Estimates, from a fitted model

Columns: ML-estimated volume per atom [Å³/atom]; ML-estimated formation energy [eV atom⁻¹]
Ag₈K₃S₆ = 22.4, -0.50
Fe2PBrO4 = 14.23, -1.90
C5H3Br2PO = 15.61, -0.12
Ni3S4O11 = 11.71, -1.33
Bi₁₃Cs₉Se₂₄ = 34.1, -0.70
BaBi₄Se₂ = 32.8, -0.65
Ca₃Pd₂Tl₇ = 24.8, -0.44
K₄P₂H₄CO₉ = 13.47, -1.97
In₄Ni₈Tm₃ = 16.14, -0.45
AgCl₁₀Eu₃ (Fm3̄m) = 24.8, -2.14
CuS0.6O0.4 = 14.56, -0.43
Ba3Te2ICl = 39.7, -2.20
BrCeO = 21.3, -3.29
GaHoRh = 18.63, -0.88
Ag₄H₆I₅KO₂Si₆ = 23.4, -0.46
Ga₂O₁₀Se₂W = 12.81, -1.62
B₇I₇Tb₈ = 23.1, -1.05
Na₂O₆S₂Se = 14.82, -1.59
ErP₂ = 19.33, -1.15
ZrFe₆Ge₅.₉₇Pt₀.₀₃ = 13.60, -0.28
SnZrS₂.₇₆Se₀.₂₄ (Pnma) = 23.8, -1.25
Ge₆Ru₆Ti = 14.57, -0.37
C₆CoN₆NaRb₂ = 18.47, -0.19
C₂OP = 15.76, -0.20
MgSiSr = 25.4, -0.45
Br₈Ga₄H₆S₃Sb₈ = 25.6, -0.43
Eu₂H₄O₁₂S₂Zn = 10.66, -2.02
K₂O₇Si₃ = 13.91, -2.97
GaMo₂Sc = 16.63, -0.30
O₆SeYb₂ = 12.23, -2.55
HoMgPd = 21.3, -0.70
ZrTl = 22.2, -0.28